Machine-learning estimates, not calculations

crystal	system	method	migration energy [eV]
zinc-blende ZnS	Y on interstitial sites [+1]	ML-predicted HSE06	1.11